CaPtIn3 (Fm-3m) | ML-r²SCAN | ωp: 4.5 eV
a-Al₂O₃ with a largely disordered yttrium overlayer, with 2 O/nm² at the interface | ML-r²SCAN (remark: a learned potential made the glass) | unrelaxed work of adhesion: 4.4 J m⁻²
Th₃TiO₈ (No. 121) | ML-HSE06 (remark: without LO-TO splitting) | highest-frequency Γ mode without LO–TO splitting: 734 1/cm
Ca2MgNi4Ge3 (P-4m2) | ML-r²SCAN | bulk modulus: 96 GPa
Zn0.6875Mg0.3125S0.625Te0.375/Ge on Ge(001) | ML-HSE06 + spin-orbit coupling (remark: this method failed a lab check) | conduction-band edge of Ge above that of Zn₀.₆₈₇₅Mg₀.₃₁₂₅S₀.₆₂₅Te₀.₃₇₅: -0.2 eV
Rb₂CrF₅ (No. 62), evaluated at temperature T = 300 K | ML-r2SCAN+U | phonon thermal conductivity of the isotopically pure crystal: 1.1 W/m·K
amorphous Zn60La32Zr8 oxide | ML-r2SCAN with HSE06's shift (remark: a learned potential made the glass; this method failed a lab check) | estimated optical band gap Eg from the Tauc plot: 3.6 eV
silicon covered by a-Ga₀.₇Ca₀.₃O₁.₁₆N₀.₁₃ | ML-r2SCAN with hybrid band edges (remark: a learned potential made the glass; this method failed a lab check) | ΔEc (Ga₀.₇Ca₀.₃O₁.₁₆N₀.₁₃ relative to Si): 0.1 eV